# Values estimated by a neural network for known or invented materials (not simulated directly)

Rb2ZnU2Pt6 (space group C2/m) by ML-r²SCAN+rVV10 → density 11.9 g/cm³
Sr2PoO4 (space group Pbam) by ML-r²SCAN shifted to the HSE06 gap → onset of direct absorption at 10 per μm 3.84 eV
AlNd₃N₄ (space group Cm, No. 8) by ML-r²SCAN → zero point energy 58.2 meV/atom
Zr₃SrCS₅ (space group Cmc2₁, No. 36) by ML-r²SCAN → hole Frohlich coupling 1.84